Surrogate-model predictions

At the ML-estimated HSE06 level, the nearest-neighbour pair of Cl at an interstitial site and Mo occupying one In site in zinc-blende InP (remark: shallow levels aren't counted) shows a transition level above valence band (+2/+1) of 0.57 eV.